Estimated by a model fitted to DFT

When the 1NN complex of the Si-on-Al substitution with I on the O sublattice in alpha-Al2O3 (space group R-3c) is calculated with ML-predicted HSE06, the stabilization energy of the pair in I_O(-1) + Si_Al(-1) → I_O–Si_Al(-2) is 2.29 eV.
We ran estimated HSE06 on a Na atom occupying a Hf site paired with a S atom occupying an O site in monoclinic HfO2 (space group P21/c) (remark: shallow levels aren't counted) and found that its -1/-3 level, VBM-referenced is 2.96 eV.